Task: estimate the ML-r2SCAN+rVV10 result for a-Zr-La-O-N (cation ratio Zr:La = 63:37, N/(N+O) = 0.16) (remark: a learned potential made the glass).
Answer: formation energy -3.36 eV/atom

Task: estimate the ML-r2SCAN+rVV10 result for a-Sn-In-Ga-O (cation ratio Sn:In:Ga = 55:42:3) (remark: a learned potential made the glass).
Answer: formation energy -1.77 eV/atom

Task: estimate the ML-r2SCAN+rVV10 result for a-AlLaMgOx (Al:La:Mg = 39:31:30) (remark: a learned potential made the glass).
Answer: formation energy -3.32 eV/atom

Q: What does ML-r2SCAN+rVV10 give for amorphous Ge90N10 at 2.312 g/cm³ (remark: a learned potential made the glass)?
A: The formation energy is 0.28 eV/atom.

Q: What does ML-r2SCAN+rVV10 give for amorphous magnesium strontium oxide (Mg0.94Sr0.06O) (remark: a learned potential made the glass)?
A: The formation energy is -2.82 eV/atom.

Task: estimate the ML-r2SCAN+rVV10 result for amorphous indium zinc phosphorus tungsten oxide (Zn/(In+Zn+P+W) = 0.1, P/(In+Zn+P+W) = 0.08, W/(In+Zn+P+W) = 0.05) (remark: a learned potential made the glass).
Answer: formation energy -1.89 eV/atom

Task: estimate the ML-r2SCAN+rVV10 result for a-Ge–Sb–Te–Se (23 at.% Ge, 24 at.% Sb, 18 at.% Te and 35 at.% Se) (remark: a learned potential made the glass).
Answer: formation energy -0.07 eV/atom

Task: estimate the ML-r2SCAN+rVV10 result for a-Sb–Te–Se (4 at.% Sb, 33 at.% Te and 63 at.% Se) (remark: a learned potential made the glass).
Answer: formation energy 0.08 eV/atom

Q: What does ML-r2SCAN+rVV10 give for a-SiPAlMgOx (Si:P:Al:Mg = 70:13:12:5) (remark: a learned potential made the glass)?
A: The formation energy is -2.90 eV/atom.

Task: estimate the ML-r2SCAN+rVV10 result for amorphous Hf50Si28Al22 oxide (remark: a learned potential made the glass).
Answer: formation energy -3.38 eV/atom

Q: What does ML-r2SCAN+rVV10 give for a-AlTiTaGaOx (Al:Ti:Ta:Ga = 62:17:13:8) (remark: a learned potential made the glass)?
A: The formation energy is -3.12 eV/atom.

Q: What does ML-r2SCAN+rVV10 give for a-Te-Zr-O-N (cation ratio Te:Zr = 95:5, N/(N+O) = 0.2) (remark: a learned potential made the glass)?
A: The formation energy is -1.05 eV/atom.

Task: estimate the ML-r2SCAN+rVV10 result for amorphous zirconium phosphorus silicon oxide (P/(Zr+P+Si) = 0.15, Si/(Zr+P+Si) = 0.04) (remark: a learned potential made the glass).
Answer: formation energy -3.44 eV/atom

Q: What does ML-r2SCAN+rVV10 give for a-Mg-La-O-N (cation ratio Mg:La = 70:30, N/(N+O) = 0.1) (remark: a learned potential made the glass)?
A: The formation energy is -2.86 eV/atom.

Task: estimate the ML-r2SCAN+rVV10 result for amorphous Al64W21Ga15 oxide (remark: a learned potential made the glass).
Answer: formation energy -2.74 eV/atom

Q: What does ML-r2SCAN+rVV10 give for a-Si-Hf-B-O-N (cation ratio Si:Hf:B = 84:12:4, N/(N+O) = 0.43) (remark: a learned potential made the glass)?
A: The formation energy is -2.12 eV/atom.

Q: What does ML-r2SCAN+rVV10 give for a-Ta–As–Se (4 at.% Ta, 21 at.% As and 75 at.% Se) (remark: a learned potential made the glass)?
A: The formation energy is -0.05 eV/atom.

Q: What does ML-r2SCAN+rVV10 give for amorphous zirconium hafnium germanium oxide (Zr0.62Hf0.19Ge0.19O2) (remark: a learned potential made the glass)?
A: The formation energy is -3.32 eV/atom.

Task: estimate the ML-r2SCAN+rVV10 result for a-Ni–Si–N–H (16 at.% Ni, 17 at.% Si, 29 at.% N and 38 at.% H, ρ = 1.552 g/cm³) (remark: a learned potential made the glass).
Answer: formation energy -0.44 eV/atom

Q: What does ML-r2SCAN+rVV10 give for amorphous Sc50Al47Hf3 oxide (remark: a learned potential made the glass)?
A: The formation energy is -3.53 eV/atom.

Q: What does ML-r2SCAN+rVV10 give for a-Ag–Ge–Te (26 at.% Ag, 26 at.% Ge and 48 at.% Te) (remark: a learned potential made the glass)?
A: The formation energy is 0.02 eV/atom.

Q: What does ML-r2SCAN+rVV10 give for a-YInZnSnOx (Y:In:Zn:Sn = 36:35:24:5) (remark: a learned potential made the glass)?
A: The formation energy is -2.49 eV/atom.

Q: What does ML-r2SCAN+rVV10 give for a-SiTaBZrOx (Si:Ta:B:Zr = 64:21:8:7) (remark: a learned potential made the glass)?
A: The formation energy is -2.97 eV/atom.

Q: What does ML-r2SCAN+rVV10 give for amorphous boron calcium oxide (Ca/(B+Ca) = 0.13) (remark: a learned potential made the glass)?
A: The formation energy is -2.67 eV/atom.

Task: estimate the ML-r2SCAN+rVV10 result for a-Ge–Sb–Se (26 at.% Ge, 30 at.% Sb and 44 at.% Se) (remark: a learned potential made the glass).
Answer: formation energy -0.08 eV/atom

Q: What does ML-r2SCAN+rVV10 give for a-In–Te–Se (8 at.% In, 25 at.% Te and 67 at.% Se) (remark: a learned potential made the glass)?
A: The formation energy is -0.04 eV/atom.

Task: estimate the ML-r²SCAN result for amorphous Co67B14Ta19 (remark: a learned potential made the glass).
Answer: formation energy -0.01 eV/atom

Task: estimate the ML-r2SCAN+rVV10 result for a-Ge–Sb–Te–Se (18 at.% Ge, 18 at.% Sb, 46 at.% Te and 18 at.% Se) (remark: a learned potential made the glass).
Answer: formation energy -0.03 eV/atom

Task: estimate the ML-r²SCAN result for Ti–Hf–Mo–W amorphous alloy (47 at.% Ti, 33 at.% Hf, 17 at.% Mo and 3 at.% W) (remark: a learned potential made the glass).
Answer: formation energy 0.12 eV/atom

Task: estimate the ML-r2SCAN+rVV10 result for amorphous Nb81Zr11Sr8 oxide (remark: a learned potential made the glass).
Answer: formation energy -2.97 eV/atom

Task: estimate the ML-r2SCAN+rVV10 result for amorphous Sn40Se36Ga24 oxide (remark: a learned potential made the glass).
Answer: formation energy -1.58 eV/atom

Q: What does ML-r2SCAN+rVV10 give for amorphous Ge53Ga12Se35 (remark: a learned potential made the glass)?
A: The formation energy is -0.11 eV/atom.